ML-r²SCAN+rVV10 predicts that amorphous Si21.4Ca6.5B4.3Zr4O63.8 (remark: a learned potential made the glass) has a formation energy of -3.07 eV/atom.

ML-r²SCAN predicts that amorphous Bi39.1Ba6.4O33.8N20.7 (remark: a learned potential made the glass) has a static dielectric constant of 23.8.

ML-r²SCAN predicts that NiGa6Au in P4/mmm has an energy of formation of -0.12 eV/atom.

ML-r²SCAN+rVV10 predicts that (In2O3)0.626(SiO2)0.163(GeO2)0.13(HfO2)0.081 glass (remark: a learned potential made the glass) has a Young's modulus of 103 GPa.